Machine-learning estimates, not calculations

With ML-predicted r2SCAN+rVV10, we obtain for Im-3m W(100) on I4/mmm Gd2BiO2(103) an ideal work of separation of 3.04 J/m^2.
With ML-predicted r2SCAN+rVV10, we obtain for Ta2Si(112) grown on hexagonal CdSe(0001)B (remark: this method failed a lab check: work of separation) an ideal work of separation of 1.76 J/m^2.
Calculations on WP2(010) grown on Zn2PN3(100) with ML-predicted r2SCAN+rVV10 (remark: this method failed a lab check: work of separation) yield an ideal work of separation of 0.66 J/m^2.
Calculations on IrO2(110) grown on Ti2C(100) with ML-predicted r2SCAN+rVV10 yield an ideal work of separation of 7.05 J/m^2.
With ML-predicted r2SCAN+rVV10, we obtain for SrMg2As2(0001) grown on CdBr2(0001) [4H polytype] an ideal work of separation of 0.24 J/m^2.
Calculations on VH2(111) grown on TiN(100) with ML-predicted r2SCAN+rVV10 yield an ideal work of separation of 1.53 J/m^2.
With ML-predicted r2SCAN+rVV10, we obtain for Fd-3m YRh2(100) on Fm-3m HfB12(100) an ideal work of separation of 4.37 J/m^2.
With ML-predicted r2SCAN+rVV10, we obtain for Pt3Sn(111) on MoO2(−101) (tugarinovite structure) (remark: this method has passed no lab check, and failed one on pairs that react) an ideal work of separation of 1.21 J/m^2.
With ML-predicted r2SCAN+rVV10, we obtain for Te(10-10) grown on AgInSe2(110) an ideal work of separation of 0.4 J/m^2.
Calculations on Si-terminated Ti3SiC2(0001) covered by Ru(0001) with ML-predicted r2SCAN+rVV10 (remark: this method has passed no lab check, and failed one on pairs that react) yield an ideal work of separation of 5.06 J/m^2.
Calculations on MoP2(010) grown on MgAg(100) with ML-predicted r2SCAN+rVV10 yield an ideal work of separation of 2.07 J/m^2.
Calculations on Ho(10-10) grown on NbAs(101) with ML-predicted r2SCAN+rVV10 yield an ideal work of separation of 3.59 J/m^2.
With ML-predicted r2SCAN+rVV10, we obtain for Ta2O5(110) grown on BaO(100) an ideal work of separation of 1.61 J/m^2.
Calculations on Pm-3m Ti3AlN(110) on I41/amd Mo2N(001) with ML-predicted r2SCAN+rVV10 yield an ideal work of separation of 4.75 J/m^2.
With ML-predicted r2SCAN+rVV10, we obtain for P6/mmm YCu5(10-10) on Pm-3m CoAl(100) an ideal work of separation of 4.13 J/m^2.
With ML-predicted r2SCAN+rVV10, we obtain for P63/mmc Tl(0001) on R-3m UO2F2(0001) (remark: this method failed a lab check: work of separation) an ideal work of separation of 0.45 J/m^2.
With ML-predicted r2SCAN+rVV10, we obtain for HfTe2(0001) grown on FeAs2(010) (remark: this method failed a lab check: work of separation) an ideal work of separation of 0.29 J/m^2.
With ML-predicted r2SCAN+rVV10, we obtain for As2S3(010) grown on BaZnF4(010) an ideal work of separation of 0.3 J/m^2.
Calculations on A15 W(100) grown on Ir2Si(010) with ML-predicted r2SCAN+rVV10 yield an ideal work of separation of 5.8 J/m^2.
Calculations on Cu2SnS3(010) grown on rhombohedral LaAlO3(10-14) with ML-predicted r2SCAN+rVV10 yield an ideal work of separation of 1.07 J/m^2.
Calculations on ThN(100) grown on TaC(100) with ML-predicted r2SCAN+rVV10 yield an ideal work of separation of 2.15 J/m^2.
With ML-predicted r2SCAN+rVV10, we obtain for Fdd2 PdF4(110) on Fm-3m SrCl2(111) an ideal work of separation of 0.71 J/m^2.
With ML-predicted r2SCAN+rVV10, we obtain for Mg3Nb6O11(10-10) grown on Cu2CdSiS4(010) an ideal work of separation of 1.09 J/m^2.
With ML-predicted r2SCAN+rVV10, we obtain for orthorhombic perovskite BaTiO3(010) grown on CaMg2Sb2(0001) an ideal work of separation of 0.98 J/m^2.
Calculations on NbAu2(10-10) grown on ZrRh3(100) with ML-predicted r2SCAN+rVV10 yield an ideal work of separation of 5.76 J/m^2.
With ML-predicted r2SCAN+rVV10, we obtain for V3S(100) grown on Ta2Ni(110) an ideal work of separation of 4.56 J/m^2.
Calculations on Y2C(0001) grown on Hf3Te2(001) with ML-predicted r2SCAN+rVV10 yield an ideal work of separation of 1.55 J/m^2.
With ML-predicted r2SCAN+rVV10, we obtain for MgO(100) grown on SnF3(110) an ideal work of separation of 0.68 J/m^2.
With ML-predicted r2SCAN+rVV10, we obtain for TaB2(10-11) grown on YAg(110) an ideal work of separation of 2.74 J/m^2.
With ML-predicted r2SCAN+rVV10, we obtain for SrZnO2(100) grown on CdF2(111) an ideal work of separation of 0.83 J/m^2.
Calculations on Pt(110) grown on HfRu(100) with ML-predicted r2SCAN+rVV10 yield an ideal work of separation of 6.26 J/m^2.
Calculations on Cu(111) grown on Cu2CdSiTe4(001) with ML-predicted r2SCAN+rVV10 (remark: this method failed a lab check: work of separation) yield an ideal work of separation of 1.16 J/m^2.